crystal	space group	method	imaginary part of the dielectric function at 633 nm
CsV7O16	P-4	ML-r2SCAN meta-GGA	0.8
orthorhombic Pd5Pt3 intermetallic	Pbam, No. 55	ML-r2SCAN meta-GGA	19.8
hexagonal AlNiIn intermetallic	P-62m, No. 189	ML-r2SCAN meta-GGA	23.9
monoclinic MgCa4Ga intermetallic	C2/m, No. 12	ML-r2SCAN meta-GGA	5.6
monoclinic CoAu2Al2 intermetallic	C2/c, No. 15	ML-r2SCAN meta-GGA	21.9
tetragonal SrMgMnSn2 intermetallic	I-4m2, No. 119	ML-r2SCAN meta-GGA	19.4
tetragonal Sm2Y5S2Cl6	P4/nmm, No. 129	ML-r2SCAN meta-GGA	7.1
HfCaB2	Amm2	ML-r2SCAN meta-GGA	10.6
hexagonal AlAgSb8Te13Se4	P-6m2, No. 187	ML-r2SCAN meta-GGA	31.3
trigonal ZrTi7Ni2Sn2C3	P3m1, No. 156	ML-r2SCAN meta-GGA	18.4
monoclinic aluminum titanium telluride AlTi2Te4	P2/m, No. 10	ML-r²SCAN+rVV10	9.9
trigonal Zr2Ni3PtIn2 intermetallic	P3m1, No. 156	ML-r2SCAN meta-GGA	14.3